Surrogate-model predictions for possibly hypothetical materials:

With ML-r²SCAN, we obtain for melt-quenched amorphous Si37W63 (remark: a learned potential made the glass) a material density of 14.08 g/cm3.
Calculations on Si/In0.5625Al0.4375As on InP(001) with ML-HSE06 + SOC (remark: this method failed a lab check) yield a VBO (Si relative to In0.5625Al0.4375As) of 0.26 eV.
Calculations on LaRhAl11 (C2/m) with ML-r²SCAN yield a plasma frequency of 5.50 eV.
With ML-r²SCAN+rVV10 with HSE06 band edges, we obtain for 1L-BiOI supported on TiS2 (remark: this method failed a lab check) a φ_Bn of 1.06 eV.
With ML-r²SCAN, we obtain for SrZnGe2O6 (C2/c) a static k value of 10.2.
Calculations on the (20-1) surface of EuIrO3 (C2/c) with ML-r²SCAN yield an E_ads(H) from r2SCAN of -1.19 eV.
Calculations on amorphous Ni79Lu21 oxynitride with 50% N with ML-r²SCAN+rVV10 (remark: a learned potential made the glass) yield a material density of 7.30 g/cm3.
With ML-r²SCAN, we obtain for a (01-11) slab of Lu3SiO8 (P3221) a surface energy γ of 1.03 J/m2.
With ML-r²SCAN with HSE06 band edges, we obtain for As vacancy in Ba6In10Bi2As9P3 (Cc) (in the growth that favours it most) (remark: further charges may be stable) a defect formation energy at mid-gap of 1.19 eV.
Calculations on BaSi2Sn2B4S13 (C2) with ML-HSE06 yield an estimated band-gap energy of 2.96 eV.
Calculations on a Pt3Ni/a-Al2O3 stack, with 2 O/nm² at the interface with ML-r²SCAN (remark: a learned potential made the glass; this method failed a lab check) yield an effective work function (EWF) of 5.63 eV.
With ML-PBEsol, we obtain for the (10-10) surface of Li2BaSrAsP (P3m1) a surface energy γ of 0.69 J/m2.